# Neural-network predictions for possibly hypothetical materials

Calculations on C19H16YOS in #1 with ML-hybrid DFT (HSE06) yield a predicted band gap including spin-orbit coupling of 2.79 eV.